Surrogate-model predictions

P-3m1 BaMg2As2(10-11) on P-3m1 Hf2N2S(01-11) was studied in ML-estimated r2SCAN+rVV10, where its work of separation equals 0.78 J/m^2.
Within ML-estimated r2SCAN+rVV10, Pm-3m PrMg(100) on I4mm BaSrTi2O6(100) [perovskite (110)] (remark: this method failed a lab check: work of separation) is found to have a work of separation of 2.01 J/m^2.
Within ML-estimated r2SCAN+rVV10, Fm-3m CaF2(111) on R-3m AgInO2(01-12) is found to have a work of separation of 0.71 J/m^2.
Within ML-estimated r2SCAN+rVV10, P-3m1 Zr5Te6(10-11) on I4/mmm K2UO4(001) (remark: this method failed a lab check: work of separation) is found to have a work of separation of 0.43 J/m^2.
Within ML-estimated r2SCAN+rVV10, fcc Pt (111) deposited on tetragonal Pb₂ZrTiO₆ (110) [perovskite (100)] (remark: this method failed a lab check: work of separation) is found to have a work of separation of 1.41 J/m^2.
Within ML-estimated r2SCAN+rVV10, cubic Mo₃Ga (111) deposited on hexagonal Ti₂AlC (0001) is found to have a work of separation of 4.24 J/m^2.
Within ML-estimated r2SCAN+rVV10, Sn(100) on RuO2(101) (rutile structure) (remark: this method has passed no lab check, and failed one on pairs that react) is found to have a work of separation of 1.47 J/m^2.
rhombohedral LaCuO₃ (11-20) deposited on tetragonal InGaSb₂ (100) [zincblende (110)] was studied in ML-estimated r2SCAN+rVV10 (remark: this method failed a lab check: work of separation), where its work of separation equals 1.63 J/m^2.
Within ML-estimated r2SCAN+rVV10, cubic LaSe (100) deposited on L10 MnPt (001) is found to have a work of separation of 2.12 J/m^2.
the Re (0001)/rock salt-structured LiF (001) interface was studied in ML-estimated r2SCAN+rVV10 (remark: this method failed a lab check: a work of adhesion's change between two substrates), where its work of separation equals 0.37 J/m^2.
the Pt (111)/SiC (110) (zinc blende type) interface was studied in ML-estimated r2SCAN+rVV10 (remark: this method failed its lab check), where its work of separation equals 4.16 J/m^2.
Within ML-estimated r2SCAN+rVV10, Pm-3m Ti3AlC(100) on P21/m Ir4Si5(001) is found to have a work of separation of 3.55 J/m^2.
R-3m Bi2Te2Se(0001) on P-3m1 ZrSe2(0001) was studied in ML-estimated r2SCAN+rVV10, where its work of separation equals 0.23 J/m^2.
Within ML-estimated r2SCAN+rVV10, Pm-3m NbIr3(110) on P4/nmm ZrSiS(001) is found to have a work of separation of 2.3 J/m^2.
Within ML-estimated r2SCAN+rVV10, hexagonal Ta₂AlC (0001) deposited on rhombohedral RbYS₂ (11-20) (remark: this method failed a lab check: work of separation) is found to have a work of separation of 1.58 J/m^2.
Within ML-estimated r2SCAN+rVV10, cubic V₃Si (110) deposited on fcc Ac (110) is found to have a work of separation of 2.7 J/m^2.
hexagonal Nb₂GaC (0001) deposited on tetragonal BaCu₂O₂ (100) was studied in ML-estimated r2SCAN+rVV10 (remark: this method failed a lab check: work of separation), where its work of separation equals 2.16 J/m^2.
P63/mmc V2GaC(0001) on I4/mmm Y2BiO2(001) was studied in ML-estimated r2SCAN+rVV10, where its work of separation equals 2.99 J/m^2.
Within ML-estimated r2SCAN+rVV10, the Al (001)/Zr-ended orthorhombic perovskite-structured CaZrO₃ (010) interface (remark: this method failed a lab check: a work of adhesion's change between two substrates) is found to have a work of separation of 1.36 J/m^2.
cubic LaPt₂ (111) deposited on cubic ZnAl₂O₄ (111) was studied in ML-estimated r2SCAN+rVV10 (remark: this method failed a lab check: work of separation), where its work of separation equals 3.87 J/m^2.
cubic NaBr (100) deposited on orthorhombic ThS₂ (100) was studied in ML-estimated r2SCAN+rVV10, where its work of separation equals 0.26 J/m^2.
Within ML-estimated r2SCAN+rVV10, C15 YRh₂ (100) deposited on hexagonal Tc (10-10) is found to have a work of separation of 3.85 J/m^2.
Within ML-estimated r2SCAN+rVV10, tetragonal Ga₂AsP (112) [zincblende (110)] deposited on perovskite PrScO₃ (100) is found to have a work of separation of 1.44 J/m^2.
Within ML-estimated r2SCAN+rVV10, C15 HfMo₂ (110) deposited on cubic Cu₃NbS₄ (100) (remark: this method failed a lab check: work of separation) is found to have a work of separation of 2.85 J/m^2.